Formula & Functional & Remark & Threshold shift [V] \\
\hline
amorphous SiO$_{2}$/HfO$_{2}$ interface with 10.9×10¹⁴ aluminum atoms per cm² added as an oxide layer & ML-r²SCAN & a learned potential made the glass; this method failed a lab check; the HfO2 is largely crystalline & 0.20 \\
amorphous SiO2/HfO2 with an oxide layer of 75% U and 25% Sn & ML-r²SCAN & a learned potential made the glass; this method failed a lab check; the HfO2 is largely crystalline & -0.19 \\
amorphous SiO$_{2}$/HfO$_{2}$ with a mixed-oxide dipole layer (75% Sc, 25% Ga) & ML-r²SCAN & a learned potential made the glass; this method failed a lab check; the HfO2 is largely crystalline & -0.09 \\
amorphous SiO2/HfO2 with an oxide layer of 50% W and 50% Zr, at 10.9×10¹⁴ cations/cm² & ML-r²SCAN & a learned potential made the glass; this method failed a lab check; the HfO2 is largely crystalline & -0.15 \\
amorphous SiO$_{2}$/HfO$_{2}$ with a mixed-oxide dipole layer (50% Li, 50% Ho) & ML-r²SCAN & a learned potential made the glass; this method failed a lab check; the HfO2 is largely crystalline & -0.66 \\
amorphous SiO$_{2}$/HfO$_{2}$ with a mixed-oxide dipole layer (50% Tm, 50% Ti) & ML-r²SCAN & a learned potential made the glass; this method failed a lab check; the HfO2 is largely crystalline & -0.10 \\
amorphous SiO2/HfO2 with an oxide layer of 50% Ho and 50% Mg & ML-r²SCAN & a learned potential made the glass; this method failed a lab check; the HfO2 is largely crystalline & -0.34 \\
amorphous SiO2/HfO2 with an oxide layer of 50% Ce and 50% La, at 3.6×10¹⁴ cations/cm² & ML-r²SCAN & a learned potential made the glass; this method failed a lab check; the HfO2 is largely crystalline & -0.54 \\
amorphous SiO$_{2}$/HfO$_{2}$ with a mixed-oxide dipole layer (75% Sn, 25% Cs) & ML-r²SCAN & a learned potential made the glass; this method failed a lab check; the HfO2 is largely crystalline & -0.56 \\
stack with Tm oxide between amorphous SiO$_{2}$ and amorphous HfO$_{2}$ & ML-r²SCAN & a learned potential made the glass; this method failed a lab check; the HfO2 is largely crystalline & -0.24 \\
amorphous SiO$_{2}$/HfO$_{2}$ with a mixed-oxide dipole layer (50% Ra, 50% Al) & ML-r²SCAN & a learned potential made the glass; this method failed a lab check; the HfO2 is largely crystalline & -0.61 \\
amorphous SiO$_{2}$/HfO$_{2}$ with a mixed-oxide dipole layer (50% La, 50% Rb) & ML-r²SCAN & a learned potential made the glass; this method failed a lab check; the HfO2 is largely crystalline & -1.36 \\
amorphous SiO$_{2}$/HfO$_{2}$ with a mixed-oxide dipole layer (75% Ca, 25% Bi) & ML-r²SCAN & a learned potential made the glass; this method failed a lab check; the HfO2 is largely crystalline & -0.92 \\
amorphous SiO$_{2}$/HfO$_{2}$ with a mixed-oxide dipole layer (50% Ag, 50% Na) & ML-r²SCAN & a learned potential made the glass; this method failed a lab check; the HfO2 is largely crystalline & -1.30 \\
amorphous SiO$_{2}$/HfO$_{2}$ with a mixed-oxide dipole layer (75% Lu, 25% Ti) & ML-r²SCAN & a learned potential made the glass; this method failed a lab check; the HfO2 is largely crystalline & -0.15 \\
amorphous SiO$_{2}$/HfO$_{2}$ with a mixed-oxide dipole layer (50% La, 50% Sm) & ML-r²SCAN & a learned potential made the glass; this method failed a lab check; the HfO2 is largely crystalline & -0.58 \\